1. orthorhombic RhGdSi [Pnma]: ML-DFT (r2SCAN) intraband plasma frequency 2.7 eV